Source of all values: a machine-learned model estimating the named method's output, not calculations or measurements. Some random noise has been added.

Checked the surrogate HSE06 neutral complex binding energy for a complex of In occupying one Ce site and Na occupying one Ce site at nearest-neighbour separation in fluorite CeO2 and got 0.7 eV.
For the pairwise binding energy of a pair of adjacent defects in CdTe (F-43m) comprising an empty Cd lattice site and an extra Cu atom between lattice sites (remark: all defects neutral), surrogate HSE06 yields about 2.7 eV.
In the case of Ru substituting for C paired with the Mg-on-C substitution at nearest-neighbour distance in diamond, the defect binding energy (pair and separate parts all uncharged, positive means bound) from surrogate HSE06 is 2.9 eV.
Question: For Zr substituting for Ga in the first coordination shell of the Au_i defect in Ga2O3, what is the complex binding energy (sum of the two neutral formation energies minus that of the neutral pair) in surrogate HSE06? Answer: 1.7 eV.
Surrogate HSE06 predicts the neutral-state binding energy for a defect pair in ZnSe with the Zr interstitial next to a single S atom replacing Se to be about 0.16 eV.
If you need the binding energy (cost of moving the two defects far apart, all species neutral) for the 1NN complex of a substitutional Ca atom with the Pd_C substitutional defect in C, surrogate HSE06 gives 3.0 eV.
Going by surrogate HSE06, the neutral-state binding energy for monolayer WS2 with the Cu_W substitutional defect sitting right next to one Cl atom adsorbed on the sheet should be 1.9 eV.
The table lists the surrogate HSE06 pair binding energy (energy of the isolated neutral defects minus that of the neutral pair) for Hf on the Zr sublattice directly beside the Nb-on-Zr substitution in ZrO2 (P21/c) as 0.28 eV.
Next is Mo at an interstitial site and Ru substituting for Ti in adjacent positions in the TiO2 (P42/mnm) lattice (remark: all defects neutral), where surrogate HSE06 puts the pair binding energy at 4.1 eV.
Density functional theory with surrogate HSE06 puts the pair binding energy (neutral charge states, negative if unbound) for the Al-on-Ga substitution with a single Hf interstitial as its nearest neighbour in β-Ga2O3 at 0.57 eV.
The defect-defect binding energy obtained with surrogate HSE06 for the first-neighbour pair formed by Ge substituting for W and the Pd interstitial in bulk 2H-WS2 (remark: all defects neutral) is 1.05 eV.
The pairwise binding energy obtained with surrogate HSE06 for the nearest-neighbour configuration of an extra H atom on the monolayer and Si at a site normally held by W in monolayer WSe2 (remark: all defects neutral) is 1.6 eV.
This section concerns the 1NN complex of an interstitial Zr atom with the F_i defect in Hf0.5Zr0.5O2 in hafnia's polar orthorhombic form, with Hf and Zr in alternate (001) planes, whose pair binding strength (energy by which the neutral pair lies below its separate neutral constituents) in surrogate HSE06 is 4.5 eV.
